{"formula": "Ca3OTe2", "sg": "C2/c", "case": "(111) surface plane", "xc": "ML-r²SCAN+rVV10", "surface energy γ [J m⁻²]": 0.56}
{"formula": "Fe9Pb2Ge7", "sg": "P6/mmm", "case": "(21-31) surface", "xc": "ML-r2SCAN", "surface energy γ [J m⁻²]": 1.12}
{"formula": "AuGaSiO5", "sg": "P2/m", "case": "(012) surface plane", "xc": "ML-r²SCAN+rVV10", "surface energy γ [J m⁻²]": 0.85}
{"formula": "Mn2SnSb2Se", "sg": "P3m1", "case": "(0001) surface plane", "xc": "ML-r²SCAN+rVV10", "surface energy γ [J m⁻²]": 0.38}
{"formula": "Zn3O(SeO4)2", "sg": "P21/m", "case": "(001) surface plane", "xc": "ML-r2SCAN", "surface energy γ [J m⁻²]": 0.48}
{"formula": "Ti3(AsN4)4(N2)2", "sg": "P-1", "case": "(1-11) surface", "xc": "ML-r2SCAN", "surface energy γ [J m⁻²]": 0.27}
{"formula": "Zn-Ga-Al compound ZnGa3Al4", "sg": "Imm2", "case": "(100) surface plane", "xc": "ML-r2SCAN", "surface energy γ [J m⁻²]": 0.74}
{"formula": "PbGeAg2", "sg": "R3m", "case": "(10-14) surface plane", "xc": "ML-r²SCAN+rVV10", "surface energy γ [J m⁻²]": 0.68}
{"formula": "tin molybdenum oxide SnMoO4", "sg": "C2/m", "case": "(010) surface plane", "xc": "ML-r²SCAN+U", "surface energy γ [J m⁻²]": 1.12}
{"formula": "Mg3Ge9B36C", "sg": "R3m", "case": "(11-20) surface plane", "xc": "ML-r2SCAN", "surface energy γ [J m⁻²]": 2.19}
{"formula": "calcium manganese zinc phosphide CaMnZnP2", "sg": "P2/m", "case": "(110) surface plane", "xc": "ML-r2SCAN", "surface energy γ [J m⁻²]": 0.82}
{"formula": "neodymium boride NdB12", "sg": "Fm-3m", "case": "(311) surface plane", "xc": "ML-r2SCAN", "surface energy γ [J m⁻²]": 2.82}
{"formula": "K3Si2C12", "sg": "P-3m1", "case": "(0001) surface", "xc": "ML-r2SCAN", "surface energy γ [J m⁻²]": 0.12}
{"formula": "Ho-Ta-Ga-Ir compound HoTaGa4Ir2", "sg": "P4/mmm", "case": "(113) surface plane", "xc": "ML-r2SCAN", "surface energy γ [J m⁻²]": 1.52}
{"formula": "Rh-Co-Zr compound RhCo2Zr", "sg": "P42/mmc", "case": "(100) surface plane", "xc": "ML-r2SCAN", "surface energy γ [J m⁻²]": 2.19}
{"formula": "BAlO3", "sg": "Pnma", "case": "(100) surface", "xc": "ML-r2SCAN", "surface energy γ [J m⁻²]": 1.20}
{"formula": "lead lanthanum telluride PbLa2Te4", "sg": "I-42d", "case": "(102) surface plane", "xc": "ML-r2SCAN", "surface energy γ [J m⁻²]": 0.41}
{"formula": "chromium manganese silicide Cr5MnSi2", "sg": "P-4m2", "case": "(100) surface plane", "xc": "ML-r2SCAN", "surface energy γ [J m⁻²]": 2.21}
{"formula": "Li4TiAg4TeSe7", "sg": "P213", "case": "(201) surface plane", "xc": "ML-r²SCAN+rVV10", "surface energy γ [J m⁻²]": 0.46}
{"formula": "Sn-Ir-Ga compound Sn2IrGa2", "sg": "C2/m", "case": "(001) surface plane", "xc": "ML-r2SCAN", "surface energy γ [J m⁻²]": 0.68}
{"formula": "Ba2(I2)F2", "sg": "C2/m", "case": "(111) surface plane", "xc": "ML-r²SCAN+rVV10", "surface energy γ [J m⁻²]": 0.32}
{"formula": "manganese cobalt indium carbide MnCo2InC", "sg": "P4/mmm", "case": "(100) surface plane", "xc": "ML-PBEsol", "surface energy γ [J m⁻²]": 1.95}
{"formula": "lanthanum sulfide La5S7", "sg": "C2/m", "case": "(20-3) surface plane", "xc": "ML-r²SCAN+rVV10", "surface energy γ [J m⁻²]": 0.76}
{"formula": "La-Rh-Pt compound La4RhPt", "sg": "P21/m", "case": "(10-1) surface plane", "xc": "ML-r2SCAN", "surface energy γ [J m⁻²]": 0.72}